At the ML-r2SCAN with hybrid band edges level, Si with an a-Mg0.8In0.2O1.1 overlayer (remark: a learned potential made the glass; this method failed a lab check) shows a conduction band lineup (insulator measured from the semiconductor) of 0.17 eV.